formula; space group; functional; remark; highest phonon wavenumber at q = 0 (without LO–TO splitting) [cm⁻¹]
CaScON; P63; ML-r²SCAN; without LO-TO splitting; 669
Co3NiAg3O10; #12; ML-r2SCAN+U; without LO-TO splitting; 641
FeMnTeO6; P312; ML-r2SCAN+U; without LO-TO splitting; 716
Li5YO4; #10; ML-r2SCANh; without LO-TO splitting; 686
ZrMoGa3; Pmma; ML-r²SCAN; without LO-TO splitting; 286
Sc2CrNi3P6O24; #99; ML-r²SCAN; without LO-TO splitting; 1196
AgTl2RhBr6; #225; ML-r²SCAN; without LO-TO splitting; 232
SrNi2; #194; ML-r²SCAN; without LO-TO splitting; 240